Rough figures, taken from calculations and perturbed at random

| Crystal | Case | Method | E(0/2−) - E<sub>VBM</sub> [eV] |
|---|---|---|---|
| monoclinic HfO<sub>2</sub> | Sr<sub>Hf</sub>-S<sub>O</sub> associate | approximate HSE06 hybrid DFT | 2.83 |